Machine-learning estimates, not calculations

crystal; functional; remark; work of separation [J/m^2]
P6_3/mmc Zr2InN(0001)/P-62m Pd2Si(10-10) interface; ML-predicted r²SCAN+rVV10; -; 4.26
R-3m Ba3Nb2O8(0001)/Pmn2_1 Cu2CdSiS4(110) interface; ML-predicted r²SCAN+rVV10; -; 0.62
C2/m Nb2Se(001) on P4/nbm BaAl2Te4(100); ML-predicted r²SCAN+rVV10; this method failed a lab check: work of separation; 0.37
Pnma IrSi(011)/I4_1/a BaWO4(101) interface; ML-predicted r²SCAN+rVV10; this method failed a lab check: work of separation; 0.8